Machine-learning estimates, not calculations

Q: What does surrogate r2SCAN+rVV10 give for Ni(111) on Ti5Si3(10−10) (Mn5Si3 structure) (remark: this method has passed no lab check, and failed one on pairs that react)?
A: The ideal work of separation (W_sep) is 4.64 J/m^2.

Q: What does surrogate r2SCAN+rVV10 give for the hexagonal Be(101̄1)/fcc Pt(111) interface?
A: The separation work is 5.08 J/m^2.